Machine-learning estimates, not calculations

Compound  Symmetry  System  Method  Result
monoclinic ZrO2  -  interstitial K atom directly beside the H interstitial  estimated HSE06  binding energy associated with H_i(-1) + K_i(+1) → H_i–K_i(0) 0.5 eV
monoclinic HfO2  -  complex of B in place of one Hf atom and an extra, interstitial Cu atom  ML-estimated HSE06  binding energy (positive if they attract) (B_Hf(-1) + Cu_i(+1) → B_Hf–Cu_i(0)) 1.7 eV
Ge-I  -  vacancy of Ge next to interstitial Cr  surrogate HSE06  binding energy for v_Ge(-3) + Cr_i(+1) → v_Ge–Cr_i(-2) 2.58 eV
α-Al2O3  R-3c  S_O substitutional defect as a nearest neighbour of one Nb atom in place of a host Al atom  surrogate HSE06  pair binding energy (Nb_Al(-2) + S_O(0) → Nb_Al–S_O(-2)) 0.86 eV
B1 MgO  -  carbon atom occupying an oxygen site next to substitutional lithium on the magnesium sublattice  ML-HSE06  fixed-charge binding energy (q = -1) 0.18 eV
3C-SiC  -  bismuth replacing a carbon atom beside bismuth on the carbon site  surrogate HSE06  neutral-state association energy 0.12 eV
InGaZnO4  P2/m  nearest-neighbor pair of substitutional W on the In sublattice and Ga at a Zn site, an ordered alloy  estimated HSE06  energy released by the reaction Ga_Zn(+1) + W_In(+2) → Ga_Zn–W_In(+3) -0.62 eV
α-quartz SiO2  P3221  substitutional Li on the Si sublattice beside Al on the Si site  ML-estimated HSE06  complex binding energy, Al_Si(-1) + Li_Si(-2) → Al_Si–Li_Si(-3) -1.14 eV
β-Ga2O3  -  Ca on Ga's site next to interstitial N  surrogate HSE06  fixed-charge binding energy for Ca_Ga(-1) + N_i(0) → Ca_Ga–N_i(-1) 0.24 eV
bixbyite In2O3  Ia-3  S on O's site next to Si on O's site  ML-estimated HSE06  binding energy associated with S_O(+2) + Si_O(+6) → S_O–Si_O(+8) -1.99 eV
In0.5Ga0.5As, with In and Ga in alternate (001) planes (the real alloy is mostly random)  -  interstitial Cu beside a vacancy on the Ga site  ML-predicted HSE06  complex binding energy with E_F at mid-gap 1.37 eV
Si-I  -  Zn on Si's site next to interstitial N  ML-estimated HSE06  complex binding energy, Zn_Si(-1) + N_i(+1) → Zn_Si–N_i(0) 1.55 eV
wurtzite GaN  -  complex of the V_N defect and Lu on the Ga sublattice at nearest-neighbour separation  ML-HSE06  pair binding energy for a Fermi level at mid-gap 0.35 eV
cuprite Cu2O  -  La_Cu-Te_O pair  ML-HSE06  binding energy for E_F pinned at mid-gap 0.36 eV
zinc-blende GaAs  F-43m  S on As's site next to Sc on Ga's site  surrogate HSE06  binding energy (Fermi level at mid-gap) 0.28 eV
2H-AlN  -  O at an interstitial site and Mn on the Al sublattice side by side  ML-predicted HSE06  binding energy (positive if they attract) (between neutral defects) 0.86 eV
bulk hexagonal BN  -  nearest-neighbour pair of the H_i defect and the Mn interstitial  ML-HSE06  complex binding energy, H_i(-1) + Mn_i(+1) → H_i–Mn_i(0) 2.46 eV
zinc-blende SiGe  F-43m  first-neighbour pair formed by the Na_i defect and an interstitial O atom, an ordered alloy  ML-HSE06  binding energy with the Fermi level at the conduction band's bottom 0.33 eV